Task: estimate the ML-HSE06 on a learned potential's paths result for cadmium hopping between interstitial positions in CdTa4O11 (space group No. 160) (ion charge: 2, path: the easiest).
Answer: activation barrier for hopping 1.19 eV

Q: What does ML-DFT-r2SCAN give for Au3Zn on amorphous HfO2 with 2 O/nm² between them (remark: a learned potential made the glass; this method failed a lab check)?
A: The EWF is 5.10 eV.